# Surrogate-model predictions for materials that may not exist (not calculations)

With ML-r²SCAN, we obtain for TeCa6B4(01-12) surface [P-3m1] a work function of 2.8 eV.

Calculations on sodium fluoride (110) with a CuPd(110) overlayer with ML-r2SCAN+rVV10 (remark: this method failed a lab check) yield a work of interfacial separation per unit area of 0.6 J/m2.

Calculations on SrPb2Se3 [C2/m] with ML-HSE06 with spin-orbit coupling yield an estimated energy gap of 1.4 eV.

Calculations on a BiGaO3/potassium niobate heterostructure (substrate: SrSnO3(001)) with an ML model of a dielectric-dependent hybrid+SOC (remark: this method failed a lab check) yield a conduction band offset of KNbO3 with respect to BiGaO3 of -0.7 eV.

Calculations on HgCdSe2 [P-4m2] with ML-r2SCANh yield an E_f of -0.6 eV/atom.

With ML-r2SCAN+rVV10 with HSE06 band edges, we obtain for Li replacing Zn (LiZn) in ZnHg3Te4 [P-43m] (in the growth limit that most favours this defect) (remark: further charges may be stable) a formation energy with the Fermi level at midgap of 0.2 eV.

With ML-r2SCAN+rVV10 with HSE06 band edges, we obtain for trigonal magnesium iodide (0001) on a trigonal barium zincate (10-10) substrate a valence band offset of MgI2 with respect to BaZnO2 of -1.1 eV.

Calculations on amorphous Hf65Co35 oxide with ML-r2SCAN+rVV10 (remark: a learned potential made the glass) yield an energy of formation of -3.2 eV/atom.

With ML-r²SCAN, we obtain for a neutral O vacancy in Tl4MnRu3O14 [R-3m] (O-rich) a ΔE_f of 0.7 eV.

With ML-r2SCAN+rVV10, we obtain for NaAg2PSe3S [Cm] an E_f of -0.4 eV/atom.

Calculations on MgZnAgP2O8 [P1] with ML-HSE yield an estimated energy gap of 1.9 eV.

Calculations on LaPd5Si(001) surface [P4/mmm] with ML-RPBE yield an O adsorption energy (RPBE) of -0.6 eV.

With an ML model of a dielectric-dependent hybrid+SOC, we obtain for a silver niobate/Sr0.5Ca0.5Hf0.25Sn0.75O3 heterostructure (substrate: BaSn0.5Ge0.5O3(001)) (remark: this method failed a lab check) a conduction band offset of Sr0.5Ca0.5Hf0.25Sn0.75O3 with respect to AgNbO3 of 1.8 eV.

Calculations on Hf4Nb6Ga9Pt2(001) surface [I4/mmm] with ML-RPBE yield an E_ads of CH3 (RPBE) of 0.4 eV.

With ML-r2SCAN with HSE06 band edges, we obtain for C replacing S (CS) in Sm3Al2Fe2Bi3S14 [P-42m] (remark: further charges may be stable; 4f levels left out) a (0/-1) charge transition level above the VBM of 0.9 eV.

With ML-r2SCAN+rVV10, we obtain for Si7ThSn8Te16 [C2/m] an estimated energy gap of 0.0 eV.

With ML-r2SCAN+rVV10, we obtain for Bi2FeS5 [P2/m] an E_f of -0.4 eV/atom.

With an ML model of the study of adsorption in HSE06+D4 (starting from r2SCAN's structures), we obtain for LaCoAs(001) surface [P4/nmm] a ΔE_ads(CO) at the HSE06-D4 level of -1.4 eV.

Calculations on a bilayer of TaFeTe3 with ML-r2SCAN+rVV10 (remark: this method failed a lab check) yield a separation work of 0.33 J/m2.

With ML-r²SCAN, we obtain for Ge6SiO8(100) surface [F-43m] a DFT-r2SCAN adsorption energy of atomic hydrogen of -0.1 eV.

With ML-r2SCAN+rVV10, we obtain for CsCd3Bi(105) surface [I4mm] a surface energy per unit area of 0.5 J/m2.

With ML-r²SCAN, we obtain for CaAgNbO4 [Cmcm] a shear modulus of elasticity of 24 GPa.

Calculations on O vacancy diffusion in C7H12O4 [C2] (ion charge: -2, path: the easiest) with ML-r2SCAN on a learned potential's paths yield a migration energy ΔE_m of 1.0 eV.

Calculations on a Hg0.1875Zn0.25Cd0.4375Mg0.125Te/magnesium telluride heterostructure (substrate: Hg0.625Zn0.375Te(001)) with ML-HSE06+SOC (remark: this method failed a lab check) yield a conduction band offset of MgTe with respect to Hg0.1875Zn0.25Cd0.4375Mg0.125Te of 1.1 eV.

Calculations on Yb on Sb's site in Ag6SbAsS6 [R3] with ML-HSE (remark: further charges may be stable) yield a (0/-1) charge transition level above the VBM of 0.6 eV.

With ML-r2SCAN+rVV10, we obtain for Mg4Al4Te11Se2 [P2_1] a hole effective mass m_p* of 1.5 m_e.

Calculations on orthorhombic GeAsSe(001) on a cubic rubidium sulfide (111) substrate with ML-r2SCAN+rVV10 with HSE06 band edges yield a valence band offset of GeAsSe with respect to Rb2S of -1.3 eV.

With ML-r2SCAN+rVV10, we obtain for Pt(111) on LaAlO3(11−20) (rhombohedral perovskite structure) (remark: this method failed a lab check) a work of interfacial separation per unit area of 1.3 J/m2.

Calculations on t-HfO2(001) covered by trigonal hafnium ditelluride (0001) with ML-r2SCAN+rVV10 (remark: this method failed a lab check) yield an interface separation energy of 0.3 J/m2.

With ML-HSE, we obtain for FeO2(OH)·H2O [Pc] an estimated energy gap of 3.3 eV.

With ML-HSE, we obtain for Ta16H8Cl2N2I2S2 [P-1] an estimated energy gap of 0.0 eV.

With ML-r²SCAN, we obtain for Y3Cu2Zn9 [Immm] a bare plasma frequency ω_pl of 4.0 eV.